Estimates, from a fitted model

Columns: ML-estimated band gap [electron-volts]; ML-estimated Debye temperature Θ_D [K]; ML-estimated linear thermal expansion coefficient [10⁻⁶ K⁻¹]
Ba4Ge3S9Br2: 2.9, 212, 15.0
CsSe: 2.0, 123, 30.2
K2Ga3Cu0.63Ag0.37Se6: 1.8, 204, 18.1
La3SiBi3P6O26: 4.9, 392, 9.0
Mg0.535Co0.535Ga1.94O4: 3.4, 570, 8.5
BeCdSe2: 2.9, 265, 7.6
BeNa2SnS4 (space group I-42d, #122): 2.9, 261, 16.0
Tl4Pt0.95Pd0.05I6: 1.4, 97.7, 31.4
Gd0.2La0.8ZrO3: 2.8, 447, 9.2
CrI2.1Cl0.9: 1.2, 160, 23.4
FeRe1.6Tc0.4O8: 1.9, 261, 14.1
Rb3Sb2Br3.6Cl5.4: 2.6, 151, 33.6
Y(AgTe)3: 0.63, 166, 15.7
Dy2HfS5: 1.5, 301, 12.4
Cd2Ga0.9In0.1AgS4 (space group Pmn21, #31): 2.2, 230, 5.1
Si0.25Sn0.75K4Se4: 2.3, 163, 28.9
Cs3Ag9(PSe4)4: 2.0, 150, 18.0
Rb2SiAg2S4: 3.1, 187, 24.2
AgGa0.1Al0.9Se2: 2.5, 210, 6.6
Cu2SnO3: 1.6, 319, 6.6
SrGeN2: 3.4, 402, 8.5
Rb0.04K0.96InSe2: 2.6, 181, 21.5
K2GeO3: 4.8, 333, 20.0
SrSbIO2: 3.2, 203, 18.5